amorphous hafnium zirconium silicon titanium oxide (Hf0.34Zr0.32Si0.28Ti0.06O2) by ML-r2SCAN+rVV10 (remark: a learned potential made the glass) → Young's modulus 112 GPa